Surrogate-model predictions

estimated r2SCAN+rVV10 gives cubic FeNi₃(110) on a cubic LiAlGe(110) substrate (remark: this method failed a lab check: work of separation) a work of separation of 3.32 J/m². estimated r2SCAN+rVV10 gives tetragonal Ba₂ZrS₄(001) on a hexagonal BaNiO₃(112̄0) substrate a work of separation of 0.8 J/m². estimated r2SCAN+rVV10 predicts that Fm-3m Rh(110) on I41/a BaMoO4(101) (remark: this method failed a lab check: work of separation) has a work of separation of 0.89 J/m². estimated r2SCAN+rVV10 predicts that cubic FeRh(110) on a trigonal TiSe₂(0001) substrate has a work of separation of 1.54 J/m². estimated r2SCAN+rVV10 gives cubic NdTe(100) on a cubic HfB₁₂(100) substrate a work of separation of 1.95 J/m². estimated r2SCAN+rVV10 predicts that R-3m PdCoO2(01-12) on P42/mnm CrO2(100) has a work of separation of 1.81 J/m². estimated r2SCAN+rVV10 gives monoclinic Co₂Al₉(001) on a cubic VH₂(110) substrate a work of separation of 2.64 J/m². estimated r2SCAN+rVV10 predicts that cubic Al(100) on a cubic AgBr(100) substrate (remark: this method failed a lab check: work of separation) has a work of separation of 1.06 J/m². estimated r2SCAN+rVV10 predicts that Fd-3m LaRh2(110) on P6/mmm YbSi2(10-11) has a work of separation of 3.09 J/m². estimated r2SCAN+rVV10 gives Pm-3m TmAu(110) on R-3c AlF3(11-20) (remark: this method failed a lab check: work of separation) a work of separation of 1.32 J/m². estimated r2SCAN+rVV10 gives Pt(001)/LaPO₄(001) (monazite structure) (remark: this method failed a lab check: a work of adhesion's change between two substrates) a work of separation of 0.94 J/m². estimated r2SCAN+rVV10 predicts that tetragonal Ni₂B(110) on a cubic TmAu(110) substrate has a work of separation of 3.64 J/m². estimated r2SCAN+rVV10 gives tetragonal TaO₂(110) on a hexagonal Ti₃Al(101̄0) substrate a work of separation of 3.59 J/m². estimated r2SCAN+rVV10 gives Pm-3m AuZn(100) on Pa-3 PdAs2(100) a work of separation of 2.21 J/m². estimated r2SCAN+rVV10 gives Ni(001)/Al-terminated AlB₂(0001) (aluminium diboride structure) (remark: this method has passed no lab check, and failed one on pairs that react) a work of separation of 5.22 J/m². estimated r2SCAN+rVV10 predicts that rhombohedral LiPb(011̄2) on a tetragonal TaAs(103) substrate has a work of separation of 1.22 J/m².